## cubic HfCoNiAl in F-43m, no. 216
ML-DFT (r2SCAN) results
unscreened plasma energy of free electrons: 3.23 eV

## LiPbVF6 in C2
ML-r²SCAN+U results
electron density of states mass: 16.7 m_e

## orthorhombic Ca3Ag2Ir2PdZn in Amm2, no. 38
ML-DFT (r2SCAN) results
highest plasma frequency: 3.73 eV

## hexagonal Zr5WGe3 in P6_3/mcm, no. 193
ML-DFT (r2SCAN) results
highest plasma frequency: 3.36 eV

## tetragonal Li2Mg3BeIn2Te8 in P-4, no. 81
ML-r²SCAN+rVV10 results
magnetic moment: 0.000 μB/atom

## Y4C2Bi in Cmcm
ML-DFT (r2SCAN) results
states at Fermi level with spin-orbit coupling: 0.221 per eV per atom

## triclinic Ta8GeCO22 in P1, no. 1
ML-DFT (r2SCAN) results
elastic constant (C12): 102 GPa

## orthorhombic NbIn5Al in Cmcm, no. 63
ML-DFT (r2SCAN) results
remark: probably metallic, and in good metals electrons carry most of the heat
minimum lattice thermal conductivity: 0.554 W/(m K)

## rhombohedral Ca2Sn(IO3)6 in R-3, no. 148
ML-DFT (r2SCAN) results
highest polar longitudinal frequency: 815 cm-1

## Hf2WO6 in P-1
ML-r²SCAN+U and HSE06 results
ionic permittivity: 13.7

## tetragonal Ta5Ir4Si4 in I4/m, no. 87
ML-DFT (r2SCAN) results
resistivity times mean free path along best axis: 18.5 ×10⁻¹⁶ Ω m²

## orthorhombic Sc2NiRh4AsC2 in Cmmm, no. 65
ML-DFT (r2SCAN) results
size of the spin polarisation at Fermi level: 2.4 %

## cubic Te2OsPt in Fm-3m, no. 225
ML-DFT (r2SCAN) results
Young's modulus: 133 GPa

## tetragonal BaSnPF in P4/nmm, no. 129
ML-r²SCAN shifted to the HSE06 gap results
onset of direct absorption at 1 per μm: 1.07 eV

## SiO2 (110) [I-42d]/Mg3P2O8 (011) interface
ML-r²SCAN+rVV10 results
shortest distance across: 1.65 Å

## monoclinic SrAgCrTe3 in P2_1/m, no. 11
ML-r²SCAN+rVV10 shifted to the HSE06 gap results
predicted onset above band gap: 0.330 eV